Estimates, from a fitted model

Columns: ML-estimated band-gap energy [electron volts]; ML-estimated melting point [K]
Cs3NiNCl4O3: 3.0 708
Pr₃BTeO₉: 3.9 1817
cubic LiBiSe₂ (space group Fm3̄m, cubic): 0.23 1139
monoclinic Co₀.₄Mn₀.₆SO₃ (space group P2₁/m, monoclinic): 4.1 995
Rb₃Ge₃H₂I₁₁: 2.1 518
Ca₀.₀₈Sr₀.₉₂As: 0.9 1608
NaYb(GeS₃)₂: 2.1 1175
Na₂Ga₂GeO₆: 4.5 1364
CaGaSiO₄F: 6.6 1766
NaInS₀.₃Se₁.₇: 2.6 1072
Na₄MgSi₀.₀₂Ge₁.₉₈Se₆: 2.5 956
InAg₀.₉₉Cu₀.₀₁SiSe₄: 2.1 1084
Cs₂(N₃)I: 4.8 714
Ba0.5Sr0.5In2O4: 3.3 1977
Fe₀.₁₇Zr₀.₉₈Hf₀.₀₂Se₂: 0.40 1609
BaAs₂SO₈: 5.2 992
samarium orthoantimonate (SmSbO₄): 4.1 2006
NbPbO₃: 2.4 1512
Er₁.₄Ga₀.₆Se₃: 2.0 1497
La₃PdBiS₇: 1.4 1564
Y5O2NSe4: 2.3 1907
Ho₂Al₄O₉: 6.5 2230
Al₀.₀₀₆₆LiO₃RuSc₀.₀₀₉₉: 0.14 1342
Ba₃Gd₁.₈Dy₀.₂P₄S₁₆: 3.4 1309
Cs₂TaFeAg₂Se₆: 1.1 1078
Cd₀.₇Sr₀.₃O: 2.8 1758
orthorhombic RbBaAsS₄ (space group P2₁2₁2₁, orthorhombic): 2.9 1004
Ba2SmPO6: 5.5 2143
Ag₂GeHgS₄: 1.8 1094
BaCu₁.₃₆Ag₀.₆₄SiSe₄: 2.4 1195
Cs₂InAg₀.₇₅Na₀.₂₅Br₆: 2.4 812
La3MnAl0.98Ga0.02S7: 2.4 1697